{"formula": "Au5S6", "sg": "P-31c", "xc": "ML-r2SCAN", "imaginary dielectric function ε2 (interband only) at 1 eV": 7}